Machine-learning estimates for possibly hypothetical materials

Formula & Space group & Functional & Remark & Result \\
\hline
junction between NaTaO$_3$ and NaTa$_{0.5}$Sb$_{0.5}$O$_3$ on YLuO$_3$(001) & - & an ML model of a dielectric-dependent hybrid with spin–orbit coupling & this method failed a lab check & E$_c$(NaTa$_{0.5}$Sb$_{0.5}$O$_3$) - E$_c$(NaTaO$_3$) 0.28 eV \\
cubic CdF$_2$(110)/hexagonal WSe$_2$(0001) interface & - & ML-r²SCAN+rVV10 & this method failed a lab check & interfacial work of separation 0.41 J m⁻² \\
Sn$_3$In$_3$Cd$_2$O$_{12}$ & I2$_1$2$_1$2$_1$, orthorhombic & ML-DFT (r2SCAN) & - & heat of formation -1.68 eV per atom \\
PdLaF$_6$ & P$\bar{1}$, triclinic & ML-DFT (r2SCAN) & - & conduction-band effective mass 9.6 m₀ \\